| Formula | Space group | Method | Remark | Result |
|---|---|---|---|---|
| magnesium hexafluorotitanate | R-3 | ML-HSE06 hybrid DFT | - | estimated band gap 7.16 eV |
| amorphous Ge15As34Te22Se29 (at.%) | - | ML-r2SCAN+D3 | a learned potential made the glass | formation energy 0.01 eV/atom |